a (100)-oriented monoclinic KTi(SO₄)₂·H₂O surface [P2₁/m] was studied in ML-r²SCAN, where its directionally averaged tensile surface stress equals 0.3 N/m.
a (010)-oriented orthorhombic La₃Zn₃Al₂ surface [Cmcm] was studied in ML-r²SCAN, where its directionally averaged tensile surface stress equals 0.8 N/m.
Within ML-r²SCAN, a (010)-oriented orthorhombic NiBeSi surface [Aea2] is found to have a directionally averaged tensile surface stress of 2.2 N/m.
Within ML-r²SCAN, a (100)-oriented orthorhombic PuGe surface [Pnma] is found to have a directionally averaged tensile surface stress of 0.6 N/m.
a (100)-oriented tetragonal Tb₂MgCo₂ surface [P4/mbm] was studied in ML-r²SCAN, where its directionally averaged tensile surface stress equals 0.8 N/m.
Within ML-r²SCAN, a (01-12)-oriented trigonal Ge₃Se₅ surface [P-3m1] is found to have a directionally averaged tensile surface stress of 0.4 N/m.
Within ML-r2SCAN+rVV10, the (001) surface of CaS3 [P21212] is found to have a directionally averaged tensile surface stress of 0.3 N/m.
Within ML-r²SCAN, a (110)-oriented monoclinic Mn₂FeRh₄Pb surface [Pm] is found to have a directionally averaged tensile surface stress of 2.1 N/m.
The (103) surface of CaCo2P2 [I4/mmm] was studied in ML-r²SCAN, where its directionally averaged tensile surface stress equals 0.5 N/m.
a (21-31)-oriented rhombohedral Ba₂NBr surface [R-3m] was studied in ML-r2SCAN+rVV10, where its directionally averaged tensile surface stress equals 0.6 N/m.
Within ML-r²SCAN, a (001)-oriented tetragonal Ca₂MnO₄ surface [I4/mmm] is found to have a directionally averaged tensile surface stress of 1.9 N/m.
a (110)-oriented olivine-type Ca₂SnS₄ surface was studied in ML-r2SCAN+rVV10, where its directionally averaged tensile surface stress equals 0.2 N/m.
a (101)-oriented tetragonal ScPd₆Sb surface [P4/mmm] was studied in ML-r²SCAN, where its directionally averaged tensile surface stress equals 1.7 N/m.
The (10-1) surface of Cu(VO)2(PO4)2 [P21/c] was studied in ML-r2SCAN+U, where its directionally averaged tensile surface stress equals 0.8 N/m.
The (001) surface of Mg3Zn2Ag2GeS8 [P21/c] was studied in ML-r2SCAN+rVV10, where its directionally averaged tensile surface stress equals 0.0 N/m.
a (0001)-oriented rhombohedral YF₃ surface [R-3c] was studied in ML-r²SCAN, where its directionally averaged tensile surface stress equals 0.4 N/m.
Within ML-r²SCAN, a (10-1)-oriented monoclinic Na₂Pr₄O₂Cl₉ surface [P2₁/m] is found to have a directionally averaged tensile surface stress of 0.4 N/m.
a (101)-oriented orthorhombic Y₆HfAl₂ surface [Immm] was studied in ML-r²SCAN, where its directionally averaged tensile surface stress equals 0.8 N/m.
The (10-1) surface of RaO2 [C2/c] was studied in ML-r²SCAN, where its directionally averaged tensile surface stress equals 1.0 N/m.
a (11-20)-oriented rhombohedral NbCo₇P₂₄ surface [R-3] was studied in ML-r²SCAN, where its directionally averaged tensile surface stress equals 0.5 N/m.
Within ML-r²SCAN, a (31-2)-oriented monoclinic U₂Pu₃O₁₀ surface [C2/m] is found to have a directionally averaged tensile surface stress of 2.0 N/m.
Within ML-r²SCAN, a (10-11)-oriented rhombohedral MnB₂ surface [R-3m] is found to have a directionally averaged tensile surface stress of 1.9 N/m.
Within ML-r²SCAN, a (101)-oriented tetragonal YPd₅Al₂ surface [I4/mmm] is found to have a directionally averaged tensile surface stress of 1.6 N/m.
a (0001)-oriented trigonal InN surface [P3₁21] was studied in ML-r²SCAN, where its directionally averaged tensile surface stress equals -0.1 N/m.